Machine-learning estimates, not calculations

With ML-r²SCAN+rVV10, we obtain for the Fm-3m LaMg3(100)/Fm-3m GeTe(100) interface (remark: this method failed a lab check: work of separation) a work of separation of 1.8 J/m². Calculations on CuZn(110)/MgTiO3(10−14) with ML-r²SCAN+rVV10 (remark: this method failed a lab check: a work of adhesion's change between two substrates) yield a work of separation of 0.9 J/m². Calculations on Sn(100)/Al-terminated AlB2(0001) with ML-r²SCAN+rVV10 (remark: this method has passed no lab check, and failed one on pairs that react) yield a work of separation of 1.2 J/m². With ML-r²SCAN+rVV10, we obtain for the Fm-3m RbI(110)/Fd-3m Lu2Ti2O7(110) interface a work of separation of 0.4 J/m². With ML-r²SCAN+rVV10, we obtain for the Pm-3m TiIr3(100)/P63/mmc V2AlC(0001) interface a work of separation of 6.2 J/m². With ML-r²SCAN+rVV10, we obtain for the R-3m SrCN2(01-12)/Cmcm Ca3VN3(001) interface a work of separation of 1 J/m². Calculations on Pm-3m Sr3SnO(100) on Fm-3m RbCl(100) with ML-r²SCAN+rVV10 (remark: this method failed a lab check: work of separation) yield a work of separation of 0.3 J/m². With ML-r²SCAN+rVV10, we obtain for Cd(0001)/Mo2N(001) (remark: this method has passed no lab check, and failed one on pairs that react) a work of separation of 1.9 J/m². With ML-r²SCAN+rVV10, we obtain for Al(111)/MgAl2O4(001) (remark: this method failed a lab check: a work of adhesion's change between two substrates) a work of separation of 0.5 J/m². With ML-r²SCAN+rVV10, we obtain for the F-43m SiC(100)/P63cm YInO3(10-10) interface a work of separation of 4.2 J/m². Calculations on F-43m CuI(110) on Fm-3m SnF3(100) with ML-r²SCAN+rVV10 yield a work of separation of 0.3 J/m². Calculations on the Fm-3m NbN(100)/C2/m TaSb2(001) interface with ML-r²SCAN+rVV10 yield a work of separation of 2.2 J/m². With ML-r²SCAN+rVV10, we obtain for C2/m HgCdO2(100) on I-42m Cu2CdSnTe4(101) a work of separation of 0.7 J/m². Calculations on the Pm-3m SrHg(110)/Fm-3m Al(110) interface with ML-r²SCAN+rVV10 yield a work of separation of 1.7 J/m². Calculations on P42/mnm MnO2(100) on C2/m In2Si2O7(110) with ML-r²SCAN+rVV10 yield a work of separation of 0.9 J/m². With ML-r²SCAN+rVV10, we obtain for the Fd-3m C(110)/R-3m TlSbTe2(10-14) interface a work of separation of 1.5 J/m².